Task: estimate the ML-r2SCAN result for Ti<sub>6</sub>Ni<sub>2</sub>C (space group C2/m).
Answer: ρλ figure of merit along the worst transport axis 24.9 ×10⁻¹⁶ Ω m²